Estimates, from a fitted model

# ML-estimated linear thermal expansivity [10⁻⁶ K⁻¹]; ML-estimated Debye temperature [K]; ML-estimated thermal conductivity λ [W/(m K)]; ML-estimated rigidity modulus [GPa]; ML-estimated bulk modulus B [GPa]
LiGd(WO<sub>4</sub>)<sub>2</sub>, 11.2, 340, 3.03, 42.2, 112
Co<sub>3</sub>C<sub>9</sub>S<sub>2</sub>O<sub>10</sub>, 13.5, 270, 3.77, 10.5, 19.6
CaCu3Ti3.7Fe0.3O12, 9.4, 627, 3.14, 106, 214
Mo0.8Ta0.2, 5.6, 409, 126, 121, 253
La<sub>2</sub>Er<sub>6</sub>FeAgS<sub>14</sub>, 9.6, 274, 1.18, 31.9, 77
La<sub>2</sub>Ni<sub>0.8</sub>Fe<sub>0.2</sub>O<sub>4.15</sub>, 11.7, 382, 2.39, 59, 133
HfTa<sub>4</sub>Ir<sub>5</sub>, 6.4, 292, 16.0, 107, 287
RbCaZn<sub>2</sub>F<sub>7</sub>, 14.3, 355, 1.72, 28.5, 60
As<sub>2</sub>Mo<sub>3</sub>, 8.9, 399, 12.7, 95, 187
Eu<sub>2</sub>Ru<sub>6</sub>Se<sub>11</sub>, 10.7, 253, 2.19, 42.6, 96
Sr<sub>3</sub>Mn<sub>2</sub>Si<sub>6</sub>B<sub>6</sub>O<sub>31</sub>, 6.6, 541, 3.50, 49.0, 88
Ni<sub>3</sub>Te<sub>4</sub>, 14.4, 236, 18.6, 29.3, 67
ScAlSO<sub>6</sub>, 6.3, 622, 5.4, 64, 110
Fe0.86Mn0.14, 12.2, 443, 35.7, 77, 139
Fe0.89Ti2.11O4, 8.9, 562, 3.53, 63, 168
CsCdYS<sub>3</sub> (Cmcm, #63), 17.7, 209, 1.17, 17.5, 29.4
Bi2SeO6, 11.5, 284, 1.50, 39.9, 95
Mo<sub>0.97</sub>Fe<sub>0.03</sub>, 5.7, 452, 108, 122, 262
Zr4POs2S3, 8.2, 336, 5.6, 81, 172
RbYb<sub>2</sub>, 35.6, 98.2, 1.16, 4.85, 9.7
Na<sub>0.98</sub>Fe<sub>0.6</sub>Co<sub>0.4</sub>O<sub>2</sub>, 9.6, 544, 6.4, 71, 139
Na<sub>0.94</sub>Ti<sub>0.18</sub>Ni<sub>0.82</sub>O<sub>2</sub>, 13.9, 489, 3.43, 57, 117
Ru(TeO<sub>4</sub>)<sub>2</sub>, 6.3, 478, 11.1, 80, 136
Sr<sub>3</sub>Ca<sub>9</sub>ZnSb<sub>6</sub>O<sub>28</sub>, 11.1, 478, 1.78, 62, 126
Ce<sub>2</sub>NiSe<sub>2</sub>O<sub>2</sub>, 13.1, 271, 2.20, 39.1, 82
TiC0.51N0.49, 8.6, 943, 49.1, 203, 273
Ag<sub>0.4</sub>Sb<sub>0.6</sub>, 17.5, 163, 10.9, 16.8, 54
Sc0.9Al0.1HO2, 9.3, 590, 4.59, 51, 108
TiC0.873N0.097 (Fm-3m), 8.4, 921, 36.7, 197, 244
YNbZn<sub>2</sub>Se<sub>6</sub>, 11.8, 228, 0.96, 23.1, 43.5
Zn<sub>3</sub>CrN<sub>4</sub>, 6.9, 515, 14.9, 69, 159
Rb0.92Cs0.08Cl, 38.7, 164, 1.66, 7.5, 16.6